compound; symmetry; functional; high-frequency dielectric constant
MnAlTlCuTe4Au; Cm; ML-hybrid DFT (HSE06); 9
MnLaGeO5; P-1; ML-r²SCAN+U and HSE06; 4.1
KYbP2O7; P21/c; ML-hybrid DFT (HSE06); 2.4
ZrNi2O4; Cc; ML-hybrid DFT (HSE06); 4.5
Ga2SrO3S; Imm2; ML-r²SCANh; 3.5
TiV2O5; P-1; ML-HSE06, on the structure from r²SCAN+U; 5.7
Ga3O4; C2/c; ML-DFT (r2SCAN); 3.9
Mn3O4F2; Pmn21; ML-hybrid DFT (HSE06); 5.9